These calculated values have been blurred a little, so none is exact.

At the approximate r2SCAN level, the energy for In-site substitution in the seventh InP atomic plane with respect to the main interfacial site for boron sitting on gallium or indium sites where the In0.5Ga0.5As layer meets the underlying InP(001) (impurity sheet density 1.43×10¹⁴ cm⁻²) is about 0.00 eV.
Result for the lithium interstitial defect at the interface formed by Si0.5Ge0.5 on the (111) face of silicon (impurity sheet density 1.95×10¹⁴ cm⁻²) (remark: the alloy is an ordered stand-in), approximate r2SCAN level, ΔE (main interface site → interstitial site in Si interior): 0.00 eV.
The predicted energy at the substitutional site in the sixth Si atomic layer relative to the main interface site for the Ge/Si(111) heterostructure with an interfacial Ge or Si atom replaced by Al (impurity sheet density 1.95×10¹⁴ cm⁻²), using approximate r2SCAN, is 0.6 eV.
For Se substituting for N at the Al0.25Ga0.75N/GaN(0001) heterointerface (impurity sheet density 2.85×10¹⁴ cm⁻²), the approximate HSE06 energy for N-site substitution in the Al0.25Ga0.75N interior with respect to the main interfacial site is 0.14 eV.
